Output of a DFT surrogate for possibly hypothetical materials (not first-principles results):

ML-r²SCAN gives rhombohedral Rb2SiTe3O12 in R-3m, rhombohedral a hole eff. mass of 3.1 mₑ. ML-r2SCAN+U gives monoclinic CsMnInCl4 in P2_1/m, monoclinic a hole eff. mass of 2.0 mₑ. ML-r2SCAN+U gives monoclinic CoLuSO6 in C2/c, monoclinic a hole eff. mass of 6 mₑ. ML-r2SCAN+rVV10, without spin-orbit coupling, averaged at 300 K, over all directions gives orthorhombic Cd4TeS3 in Pmm2, orthorhombic an average effective mass of holes of 0.6 mₑ. ML-HSE06 with spin-orbit coupling where it matters, averaged at 300 K gives trigonal Zn3WN4 in P3_2, trigonal (carriers: holes) an average hole effective mass (HSE06) of 1.8 mₑ. ML-r²SCAN predicts that BeSnO3 in R-3c has a hole eff. mass of 2.1 mₑ. ML-r2SCAN+rVV10 predicts that monoclinic Rb2VTe2O in C2/m, monoclinic has a hole eff. mass of 7 mₑ. ML-r2SCAN+U gives rhombohedral LiNi3AlO8 in R-3m, rhombohedral a hole eff. mass of 3 mₑ. ML-r2SCAN+U predicts that trigonal Al2O(CO3)2 in P321, trigonal has a hole eff. mass of 10 mₑ. ML-r²SCAN gives rhombohedral NaCd2Mg2P3 in R-3m, rhombohedral a hole eff. mass of 0.6 mₑ. ML-r2SCAN+U gives monoclinic LiY5Mo2O12 in Cm, monoclinic a hole eff. mass of 11 mₑ. ML-r²SCAN gives monoclinic Li3LaI4Cl2 in C2, monoclinic a hole eff. mass of 1.7 mₑ. ML-r2SCAN+rVV10 gives Cs2CeBi2As4S10 in P-1 a hole eff. mass of 12 mₑ. ML-r2SCAN+U gives MgZr2NiPb4O16 in P-1 a hole eff. mass of 4 mₑ. ML-r2SCAN+U+rVV10 predicts that Cs2AgFeBr6 in I4/mmm has a hole eff. mass of 0.5 mₑ. ML-r2SCAN+rVV10 predicts that triclinic C30H30Dy2Hf2O16 in P-1, triclinic has a hole eff. mass of 10 mₑ. ML-r²SCAN gives rhombohedral NaLaHf2O6 in R3, rhombohedral a hole eff. mass of 3 mₑ. ML-r2SCAN+U gives CuMnCr2O6 in P21/m a hole eff. mass of 4 mₑ. ML-r2SCAN+rVV10 predicts that Magnus's green salt (Pt(NH3)2Cl2) has a hole eff. mass of 1.2 mₑ. ML-r²SCAN predicts that Ho2Pd2O7 in Fd-3m has a hole eff. mass of 2.1 mₑ. ML-r²SCAN gives trigonal Rb3TlAs2O8 in P-3m1, trigonal a hole eff. mass of 4 mₑ. ML-r²SCAN predicts that orthorhombic Ra2PN3 in Cmcm, orthorhombic has a hole eff. mass of 1.2 mₑ. ML-r2SCAN+U predicts that orthorhombic Be4MnO5 in Pmn2_1, orthorhombic has a hole eff. mass of 7 mₑ. ML-r2SCAN+U+rVV10 gives cubic Cs2HgMnCl6 in Fm-3m, cubic a hole eff. mass of 0.6 mₑ. ML-r2SCAN+rVV10 gives Cs3Sr4ZnCl13 in Pnnm a hole eff. mass of 11 mₑ. ML-r2SCAN+U gives MnAs2O4 in I212121 a hole eff. mass of 6 mₑ. ML-r2SCAN+rVV10 predicts that K2PdSe2 in Cmc21 has a hole eff. mass of 1.8 mₑ. ML-r²SCAN gives cubic NdN in Fm-3m, cubic a hole eff. mass of 0.4 mₑ. ML-r2SCAN+rVV10 gives SrSe in I4/m a hole eff. mass of 0.9 mₑ. ML-HSE06 with spin-orbit coupling where it matters, averaged at 300 K, over all directions predicts that monoclinic PbPr2Si2S8 in Cc, monoclinic has an average hole effective mass (HSE06) of 2.8 mₑ. ML-r2SCAN+rVV10 predicts that tetragonal Rb2SeBr4 in I4/mmm, tetragonal has a hole eff. mass of 10 mₑ. ML-r2SCAN+rVV10 gives monoclinic PdSe2O5 in C2/c, monoclinic a hole eff. mass of 3 mₑ.